At the ML-r2SCAN+U level, MgMnBi4O8 (space group P4/ncc) shows a hole effective mass along c of 11.6 m_e.

According to ML-r²SCAN, Mg8Au2Pd (space group Immm) has a minimum unscreened plasma energy over polarizations of 5.35 eV.

At the ML-r²SCAN level, Sr2TbIrO6 (space group P-1) shows a vibrational free energy F_vib at T = 1000 K of -277 meV atom⁻¹.

At the ML-r²SCAN level, Ta3Ti3Nb6Rh8 (space group Amm2) shows a B of 222 GPa.